Estimated by a model fitted to DFT

surrogate r2SCAN+rVV10 run on film of monoclinic As2Se3(010) on tetragonal LaCuOSe(100) finished: work of separation = 0.5 J/m^2
surrogate r2SCAN+rVV10 run on I41/amd Sn(110) on Fm-3m ThN(111) finished: work of separation = 2.42 J/m^2
surrogate r2SCAN+rVV10 run on film of cubic CuAu3(100) on tetragonal ZnSnP2(100) (remark: this method failed a lab check: work of separation) finished: work of separation = 1.88 J/m^2
surrogate r2SCAN+rVV10 run on film of cubic TaC(100) on tetragonal BaHI(001) (remark: this method failed a lab check: work of separation) finished: work of separation = 0.38 J/m^2